formula  symmetry  functional  formation energy [eV per atom]
Nb6W5Mn intermetallic  Immm  ML-DFT-PBEsol  -0.02
Ni15Al4Si (nickel aluminum silicide)  P4/mmm  ML-DFT-r2SCAN  -0.42
Cu2In intermetallic  P63/mmc  ML-DFT-r2SCAN  0.03
Ba2Mg2In5Bi8As5  P2/m  ML-r²SCAN+rVV10  -0.38
HgV2O4 (mercury vanadium oxide)  P1  ML-r²SCAN+U  -2.04
σ-Nb2Rh  -  ML-DFT-r2SCAN  -0.34
Mn3O3Sn  R-3  ML-r²SCAN+rVV10  -1.49
ThMgTi2GaPd  P-31m  ML-r²SCAN+rVV10  -0.40
C20H12N2O4Cd  C2/c  ML-r²SCAN+rVV10  -0.18
HoNbO4 (holmium niobium oxide)  Cmc21  ML-r²SCANh  -3.42
Pr4Bi2O  I4/mmm  ML-r²SCAN+rVV10  -1.52
BaYRhO4 (barium yttrium rhodium oxide)  I4mm  ML-DFT-r2SCAN  -2.53